Properties predicted by machine learning for real and hypothetical materials (not calculations)

Calculations on SnSi₂₃O₄₈ (space group #5) with ML-HSE06 hybrid DFT yield an estimated band gap of 6.43 eV.
With ML-RPBE, we obtain for the (101) surface of Pd6As (space group P4/mmm) a H adsorption energy (RPBE) of -0.33 eV.
Calculations on Se replacing Br in Cu₃P₄S₃Br₃ (space group #62) with ML-r2SCAN with HSE06 band edges (remark: further charges may be stable) yield an E(+1/0) - E_VBM of 0.16 eV.
With ML-r2SCAN meta-GGA, we obtain for CaLu4Be6O13 (space group P63/mmc) an incompressibility of 165 GPa.
With ML-r2SCAN meta-GGA, we obtain for NbTe2 on SiGe(110) an interfacial energy of 0.92 J/m2.
Calculations on a La (111) coating on ZrO₂ (−111) (baddeleyite type) with ML-r2SCAN+rVV10 with HSE06 band edges yield an n-SBH of 0.84 eV.
Calculations on InNa₂ (space group #194) with ML-r2SCAN meta-GGA yield an electron-phonon resistivity at 300 K of 41.4 micro-ohm cm.
Calculations on melt-quenched amorphous InGeAs (atomic ratio In:Ge:As = 71:3:26) with ML-r2SCAN+rVV10 (remark: a learned potential made the glass) yield a tensile modulus of 44.3 GPa.